Ir3Se2 (R32) was studied in ML-r2SCAN, where its C33 equals 272 GPa.
Within ML-r2SCAN, LaW2O7F (P2/c) is found to have a C33 of 167 GPa.
Within ML-r2SCAN, MnLiAsS3 (P4_322) is found to have a C33 of 72 GPa.
Within ML-r2SCAN, Mn2WTi (P4/mmm) is found to have a C33 of 495 GPa.
Within ML-r2SCAN, PdRuBaP2 (I-4m2) is found to have a C33 of 110 GPa.
Within ML-r2SCAN, Ba2CaMg2Ti2F18 (C2/c) is found to have a C33 of 104 GPa.
Within ML-r2SCAN, Co4LaB4 (P4_2/n) is found to have a C33 of 417 GPa.
Within ML-r2SCAN, Y3Mg3Ni2Pt2 (P-1) is found to have a C33 of 116 GPa.
Ga2Pt2NiMnTi2 (P-4m2) was studied in ML-r2SCAN, where its C33 equals 188 GPa.
Within ML-r2SCAN, Ni6Sc6PS13 (R32) is found to have a C33 of 157 GPa.
MgGaAlON2 (Cmc21) was studied in ML-r2SCAN+U, where its C33 equals 324 GPa.
Within ML-r2SCAN, In8SiGeO8 (C2/c) is found to have a C33 of 90 GPa.
Al3Sb2N (P4/mnc) was studied in ML-r2SCAN, where its C33 equals 144 GPa.
Within ML-r2SCAN+U, V7PuBr15Cl9 (C2/m) is found to have a C33 of 32 GPa.
Within ML-r2SCAN, Ti8Sc2O19 (P-4m2) is found to have a C33 of 267 GPa.
Within ML-r2SCAN, SrYNi10 (Pmmm) is found to have a C33 of 259 GPa.